Surrogate-model predictions

According to ML-r²SCAN+rVV10, the Sc2Te3 (001) (Fddd)/AlAs (110) (F-43m) interface has a work per unit area to separate the interface into two free surfaces of 1.1 J m⁻².

According to ML-r²SCAN+rVV10, a film of Au (001) on Al2O3 (100) (β-gallia type) (remark: this method failed a lab check: a work of adhesion's change between two substrates) has a reversible work per unit area to separate the interface into two free surfaces of 0.54 J m⁻².

At the ML-r²SCAN+rVV10 level, the ThRh3 (100) (Pm-3m)/Mo3Te4 (01-12) (R-3) interface shows a work per unit area to separate the interface into two free surfaces of 2.52 J m⁻².

At the ML-r²SCAN+rVV10 level, the TaSb2 (001) (C2/m)/TaB2 (10-11) (P6/mmm) interface shows a work per unit area to separate the interface into two free surfaces of 2.79 J m⁻².

At the ML-r²SCAN+rVV10 level, the VRh3 (100) (Pm-3m)/Sr3Ti2O7 (001) (I4/mmm) interface (remark: this method failed a lab check: work of separation) shows a work per unit area to separate the interface into two free surfaces of 2.05 J m⁻².

According to ML-r²SCAN+rVV10, Fm-3m Au(100) on F-43m ScPtSb(110) (remark: this method failed a lab check: work of separation) has a work per unit area to separate the interface into two free surfaces of 2.25 J m⁻².

According to ML-r²SCAN+rVV10, the PbTiO3 (100) (P4mm)/FeP2 (101) (Pnnm) interface has a work per unit area to separate the interface into two free surfaces of 1.83 J m⁻².

At the ML-r²SCAN+rVV10 level, a film of Ni (001) on C40-type TaSi2 (0001) (remark: this method has passed no lab check, and failed one on pairs that react) shows a reversible work per unit area to separate the interface into two free surfaces of 5.15 J m⁻².